Rough figures, taken from calculations and perturbed at random

crystalline InGaZnO4, with Ga and Zn ordered in rows, complex of a vacancy left by a missing Ga atom and the Li-on-Zn substitution at nearest-neighbour separation | approximate HSE06 (remark: Li_Zn–v_Ga(0) can rearrange into a lower defect; Li_Zn–v_Ga can rearrange into a lower defect; the host may rearrange around v_Ga(0); v_Ga can rearrange into a lower defect) | binding energy of the pair in charge state 0 1.43 eV
beta-Ga2O3 (C2/m), Fe substituting for Ga and Be on the Ga sublattice on neighbouring sites | approximate HSE06 | energy released by the reaction Be_Ga(0) + Fe_Ga(0) → Be_Ga–Fe_Ga(0) -0.17 eV
bixbyite Y2O3, O vacancy beside substitutional N on the O sublattice | approximate HSE06 | binding energy (positive if they attract) (N_O(0) + v_O(+2) → N_O–v_O(+2)) 0.38 eV
zinc-blende InP (F-43m), nearest-neighbor pair of a vacant P site and a N atom occupying a P site | approximate HSE06 | binding energy of the -1 complex 0.36 eV
monoclinic ZrO2, Ti_Zr-V_Zr pair | approximate HSE06 (remark: Ti_Zr–v_Zr can rearrange into a lower defect; v_Zr can rearrange into a lower defect) | stabilization energy of the pair in Ti_Zr(0) + v_Zr(-4) → Ti_Zr–v_Zr(-4) 0.62 eV
α-Al2O3, lanthanum substituting for aluminum next to a V_O vacancy | approximate HSE06 | neutral binding energy 0.83 eV
HfO2 (Pca21), nearest-neighbour configuration of the Ta-on-Hf substitution and the Sr_Hf substitutional defect | approximate HSE06 (remark: the host may rearrange around Sr_Hf–Ta_Hf(+1)) | defect-pair binding energy for Sr_Hf(0) + Ta_Hf(+1) → Sr_Hf–Ta_Hf(+1) -0.2 eV
rutile GeO2, As_Ge-V_Ge pair | approximate HSE06 (remark: As_Ge–v_Ge(+1) can rearrange into a lower defect; the host may rearrange around As_Ge–v_Ge(+1); the host may rearrange around As_Ge–v_Ge(0); As_Ge–v_Ge can rearrange into a lower defect) | ε(+1/0) referenced to the valence band edge 1.1 eV